Approximate values: calculated results with some random noise added.

For the transition level above valence band (-1/-2) for an Al atom occupying a Ga lattice site paired with a Ga vacancy (Al$_{\mathrm{Ga}}$–V$_{\mathrm{Ga}}$) in β-gallium(III) oxide (remark: the host may rearrange around Al_Ga–v_Ga(-2); Al_Ga–v_Ga can rearrange into a lower defect), the approximate HSE value is about 1.7 eV.
With exchange and correlation described by approximate HSE, the migration barrier (in all three dimensions) for P diffusing interstitially in α-quartz germania (singly negative) (remark: In r2SCAN a form with the displaced host atom further from the guest, or the host further rearranged, lies up to 0.3 eV below the lowest compact form) is about 2.16 eV.
Note that the approximate HSE transition level below conduction band (+2/+1) for a Zr atom occupying a Hf lattice site paired with an O vacancy (Zr$_{\mathrm{Hf}}$–V$_{\mathrm{O}}$) in monoclinic hafnia is 1.95 eV.
The approximate r²SCAN+rVV10 prediction for the work of separation of cubic Th(100) on top of cubic MgSe(100) (remark: this method failed a lab check: work of separation) is 1.0 J/m².
For the hole barrier for the HfNi$_2$Si$_2$/ZnO(0001) interface (remark: this method failed its lab check), the approximate r²SCAN with HSE06 band edges value is 4.2 eV.
The table lists the approximate r²SCAN upper bound on the migration barrier (in all three dimensions) for Zn diffusing interstitially in α-quartz silica (net charge 0) as about 0.6 eV.
Result for Si vacancy in 4H-SiC (P63mc) (remark: v_Si can rearrange into a lower defect), approximate r²SCAN level, transition level above valence band (-1/-2): 2.3 eV.
The value we adopt for the approximate HSE binding energy (positive if they attract) (S_As(+1) + v_Ga(-3) → S_As–v_Ga(-2)) of a S atom occupying an As lattice site paired with a Ga vacancy (S$_{\mathrm{As}}$–V$_{\mathrm{Ga}}$) in gallium arsenide (GaAs) (remark: v_Ga can rearrange into a lower defect) is 1.45 eV.
The short answer is that the approximate r²SCAN free energy of segregation to grain boundaries for O dissolved in Ag at 850 K is -0.3 eV.
Approximate HSE06 + spin-orbit coupling | the interface of In$_x$Al$_{1-x}$Sb (x = 0.875) with InSb grown on InSb(110) | hole barrier from the first layer into the second | 0.05 eV
In this work, the migration barrier (within the (0 0 1) plane) for diffusion of Al-site Mg via Al vacancies in aluminum nitride (AlN) (net charge -4) (remark: The guest and the vacancy have formal charges of one sign, so they may repel, and be kept together only by the definition) at the approximate r²SCAN level is 1.6 eV.
Estimated conduction offset (film less substrate) for P-3m1 ZrSe2(0001) on Cmcm DyCl3(021) (remark: 4f levels left out) (approximate r²SCAN+rVV10 with HSE06 band edges): about -0.99 eV.
Entry for Mg diffusing interstitially in hexagonal lanthana (doubly positive) (remark: The lowest form's or the saddle's largest moves, in the smaller cell and then in HSE06, add up to over 0.8 Å, so HSE06's value is less sure): approximate HSE migration barrier (within the (0 0 1) plane) = about 0.07 eV.
Checked the approximate r²SCAN migration barrier (along [0 1 0]) for Pd diffusing interstitially in orthorhombic yttrium fluoride (net charge 0) and got 0.2 eV.
Within the approximate HSE approximation, the transition level above valence band (-1/-3) for a Sc atom occupying a Hf lattice site paired with a Sr atom occupying a Hf lattice site (Sc$_{\mathrm{Hf}}$–Sr$_{\mathrm{Hf}}$) in hafnia (HfO$_2$) (Pca2$_1$) takes the value 1.81 eV.
Entry for In0.0625Al0.9375N/GaN on AlN(0001): approximate HSE06 + spin-orbit coupling electron barrier from the first layer into the second = about -0.83 eV.
